Surrogate-model predictions

* wurtzite BeO, P diffusing interstitially, q=-1: ML-predicted HSE06 hybrid DFT migration barrier 1.6 eV
* β-Si3N4 (space group P63/m), nearest-neighbor Mg_{Si}–As_{Si} pair: ML-estimated HSE06 hybrid DFT association energy (energy cost of separating the pair) for EF at midgap 1.39 eV
* cassiterite (SnO2), nearest-neighbor Y_{Sn}–C_{Sn} pair: ML-predicted HSE06 hybrid DFT (remark: shallow levels aren't counted) (0/-) CTL above the VBM 1.33 eV
* c-Si, nearest-neighbor O_{i}–Pd_{Si} pair: ML-estimated HSE06 hybrid DFT association energy (energy cost of separating the pair) for neutral pair from neutral constituents 0.57 eV
* TiO2 (space group I41/amd), Fe migration by the vacancy mechanism, anatase, on Ti's site, paired with a vacancy of Ti, charge 0: surrogate HSE06 hybrid DFT migration barrier 2.6 eV
* HfZrO4 (space group Pc), nearest-neighbor Va_{Hf}–Mg_{Hf} pair, chemically ordered alloy: estimated HSE06 hybrid DFT (remark: shallow levels aren't counted) (3-/4-) CTL above the VBM 2.1 eV
* α-quartz GeO2, nearest-neighbor Ni_{i}–Cu_{i} pair: ML-estimated HSE06 hybrid DFT association energy (energy cost of separating the pair) for Cu_{i}⁻ + Ni_{i}⁰ -> (Cu_{i}–Ni_{i})⁻ 0.66 eV
* rhombohedral LaAlO3, nearest-neighbor Na_{Al}–F_{O} pair: ML-estimated HSE06 hybrid DFT (remark: shallow levels aren't counted) (2+/+) CTL above the VBM 0.25 eV
* MgO (space group Fm-3m), interstitial Cl next to interstitial Mn: ML-predicted HSE06 hybrid DFT association energy (energy cost of separating the pair) for EF at the CBM 0.29 eV
* ordered zinc-blende SiGe, Mn diffusing interstitially, q=+2: ML-r2SCAN meta-GGA migration barrier 0.72 eV
* zinc-blende GaAs, nearest-neighbor Mn_{i}–Va_{As} pair: ML-HSE06 hybrid DFT association energy (energy cost of separating the pair) for EF at the CBM 1.49 eV
* hexagonal La2O3, Cl diffusing interstitially, q=+1: ML-predicted HSE06 hybrid DFT migration barrier 1.4 eV
* α-GaN, interstitial vanadium neighboring a Sc substitutional on Ga: ML-estimated HSE06 hybrid DFT association energy (energy cost of separating the pair) for Sc_{Ga}⁰ + vanadium_{i}⁰ -> (Sc_{Ga}–vanadium_{i})⁰ 0.49 eV
* baddeleyite-type HfO2, nearest-neighbor As_{Hf}–Al_{Hf} pair: ML-estimated HSE06 hybrid DFT (remark: shallow levels aren't counted) (+/0) CTL above the VBM 0.74 eV
* diamond-cubic Ge, nearest-neighbor C_{i}–As_{Ge} pair: ML-HSE06 hybrid DFT association energy (energy cost of separating the pair) for As_{Ge}⁺ + C_{i}⁻ + e⁻ -> (As_{Ge}–C_{i})⁻ 0.76 eV
* cubic Sc2O3 (space group Ia-3), vacancy of Sc next to interstitial Ni: ML-HSE06 hybrid DFT association energy (energy cost of separating the pair) for Va_{Sc}³⁻ + Ni_{i}²⁺ -> (Va_{Sc}–Ni_{i})⁻ 3.53 eV